Surrogate-model predictions for known or invented materials.

[ML-r²SCAN+rVV10] InGeSe3 [No. 162]: isotope-pure κ_ph at T = 300 K, averaged over directions (BTE, r2SCAN) = 3.5 W/(m·K)
[ML-DFT (r2SCAN)] lithium vanadium disulfide [No. 194], at 300 K: lattice thermal conductivity κ_pure of isotopically pure material = 10.1 W/(m·K)
[ML-DFT (r2SCAN)] Ag3Sn2Si3P6 [No. 217], temperature: 300: isotope-pure κ_ph at T = 300 K, averaged over directions (BTE, r2SCAN) = 1.14 W/(m·K)
[ML-r²SCAN+U] Ac2MgO4 [No. 139], at 300 K: lattice thermal conductivity κ_pure of isotopically pure material = 4.6 W/(m·K)
[ML-r²SCAN+U] SrCo(SO4)2 [No. 2], at 300 K: lattice thermal conductivity κ_pure of isotopically pure material = 1.39 W/(m·K)
[ML-DFT (r2SCAN)] Ga3VO7 [No. 160], at 300 K: lattice thermal conductivity κ_pure of isotopically pure material = 4.1 W/(m·K)
[ML-DFT (r2SCAN)] La2Nd2HfPtO10 [No. 2], at 300 K: lattice thermal conductivity κ_pure of isotopically pure material = 3.7 W/(m·K)
[ML-DFT (r2SCAN)] CuGaAl2S5 [No. 5], at 300 K: lattice thermal conductivity κ_pure of isotopically pure material = 8.5 W/(m·K)
[ML-r²SCAN+rVV10] Sr3CeYPaP6 [No. 1]: isotope-pure κ_ph at T = 300 K, averaged over directions (BTE, r2SCAN) = 7.1 W/(m·K)
[ML-DFT (r2SCAN)] Ga13Sb8P5 [No. 82]: isotope-pure κ_ph at T = 300 K, averaged over directions (BTE, r2SCAN) = 16.9 W/(m·K)
[ML-DFT (r2SCAN)] Al10V2P5O31 [No. 1], at 300 K: lattice thermal conductivity κ_pure of isotopically pure material = 10.8 W/(m·K)
[ML-r²SCAN+rVV10] Mg5Be6CdS12 [No. 148], at 300 K: lattice thermal conductivity κ_pure of isotopically pure material = 5.5 W/(m·K)
[ML-r²SCAN+rVV10] ZnSrTe2 [No. 160], temperature: 300: isotope-pure κ_ph at T = 300 K, averaged over directions (BTE, r2SCAN) = 2.11 W/(m·K)
[ML-r²SCAN+rVV10] Cs2MgSn2Se8 [R3], at 300 K: lattice thermal conductivity κ_pure of isotopically pure material = 0.51 W/(m·K)
[ML-r²SCAN+rVV10] Na4Sn2H7Ru [P-1], temperature: 300: isotope-pure κ_ph at T = 300 K, averaged over directions (BTE, r2SCAN) = 1.16 W/(m·K)
[ML-r²SCAN+rVV10] InAsSe [Pbam], temperature: 300: isotope-pure κ_ph at T = 300 K, averaged over directions (BTE, r2SCAN) = 4.8 W/(m·K)
[ML-r²SCAN+U] BeNiO2 [No. 63], at 300 K: lattice thermal conductivity κ_pure of isotopically pure material = 60 W/(m·K)
[ML-DFT (r2SCAN)] In2P3N7 [P-421m], temperature: 300: isotope-pure κ_ph at T = 300 K, averaged over directions (BTE, r2SCAN) = 2.39 W/(m·K)
[ML-r²SCAN+U] YCrFeBiO6 [No. 148], at 300 K: lattice thermal conductivity κ_pure of isotopically pure material = 2.89 W/(m·K)
[ML-DFT (r2SCAN)] CuZnTiO4 [Imma], at 300 K: lattice thermal conductivity κ_pure of isotopically pure material = 7.3 W/(m·K)
[ML-r²SCAN+rVV10] Sr3Ca4Te6PbSe2 [No. 5]: isotope-pure κ_ph at T = 300 K, averaged over directions (BTE, r2SCAN) = 2.14 W/(m·K)
[ML-DFT (r2SCAN)] SrPtWO6 [No. 149], at 300 K: lattice thermal conductivity κ_pure of isotopically pure material = 4.7 W/(m·K)
[ML-r²SCAN+rVV10] BiCoC3O3 [No. 141], at 300 K: lattice thermal conductivity κ_pure of isotopically pure material = 1.94 W/(m·K)
[ML-DFT (r2SCAN)] PbRuF6 [P-1], at 300 K: lattice thermal conductivity κ_pure of isotopically pure material = 1.22 W/(m·K)